Estimated by a model fitted to DFT

| crystal | method | remark | work of separation [J/m²] |
|---|---|---|---|
| Ccce AuSn4(001)/P6_3/mmc Sr(0001) interface | ML-r²SCAN+rVV10 | - | 1.7 |
| Imma Zn2SnO4(100) [spinel (110)]/F-43m BeS(110) interface | ML-r²SCAN+rVV10 | - | 1.5 |
| P4_2/mnm TaO2(100)/Fm-3m VH2(111) interface | ML-r²SCAN+rVV10 | - | 1.8 |
| R-3c Zr3O(10-11) on Cmcm CaTi2O4(001) | ML-r²SCAN+rVV10 | - | 2.6 |
| Im-3m Ta(100) on P63/mmc Pt2Si3(0001) | ML-r²SCAN+rVV10 | - | 4.3 |
| F-43m GaAs(110)/P6_3/mmc TlInS2(10-12) interface | ML-r²SCAN+rVV10 | - | 0.7 |
| Pm-3m CoGa(111)/F-43m InP(111)A interface | ML-r²SCAN+rVV10 | this method failed a lab check: work of separation | 2.9 |
| Fd-3m LiGa(111)/C2/m Ga4GeO8(20-1) interface | ML-r²SCAN+rVV10 | this method failed a lab check: work of separation | 0.9 |
| P4/mbm Hf3Ge2(100)/Fm-3m ThN(100) interface | ML-r²SCAN+rVV10 | - | 2.9 |
| TiN(110)–Ti(0001) interface | ML-r²SCAN+rVV10 | this method has passed no lab check, and failed one on pairs that react | 4.6 |
| Pnma LaYO3(001)/F-43m AlSb(110) interface | ML-r²SCAN+rVV10 | - | 1.8 |
| P6/mmm YSi2(10-10)/P2_1/c Pt5Se4(001) interface | ML-r²SCAN+rVV10 | - | 1.6 |
| Pnma LaYO3(100)/Cmc2_1 BaZnF4(010) interface | ML-r²SCAN+rVV10 | - | 1 |
| Fd-3m Ti2C(100) on P4/nmm BaZrN2(001) | ML-r²SCAN+rVV10 | this method failed a lab check: work of separation | 1.5 |
| C2/m NbTe2(20-1) on P63/mmc MoS2(0001) | ML-r²SCAN+rVV10 | this method failed a lab check: work of separation | 0.3 |
| Fddd TiSi2(111)/I4/mmm KrF2(101) interface | ML-r²SCAN+rVV10 | this method failed a lab check: work of separation | 3.7 |
| Pm-3m LaPb3(110) on F-43m TiPtGe(110) | ML-r²SCAN+rVV10 | this method failed a lab check: work of separation | 2 |
| Fm-3m Al(100)/Pa-3 MgTe2(100) interface | ML-r²SCAN+rVV10 | this method failed a lab check: work of separation | 0.6 |
| Fm-3m TiC(100)/P2_1/m Ta2Se3(10-1) interface | ML-r²SCAN+rVV10 | - | 0.5 |
| R-3c Zr3O(0001) on P42/mnm TaO2(100) | ML-r²SCAN+rVV10 | - | 3.1 |
| Pm-3m SrTl(110)/C2/m TiO(201) interface | ML-r²SCAN+rVV10 | - | 1.6 |
| Pa-3 PdAs2(100)/Pm-3m BaZrO3(100) interface | ML-r²SCAN+rVV10 | this method failed a lab check: work of separation | 0.8 |
| Fm-3m Rb2SnCl6(111)/P-3m1 Pd3P2S8(0001) interface | ML-r²SCAN+rVV10 | - | 0.1 |
| P4/nmm Bi2OS2(001)/I-42m Ag2ZnSnS4(001) interface | ML-r²SCAN+rVV10 | - | 0.5 |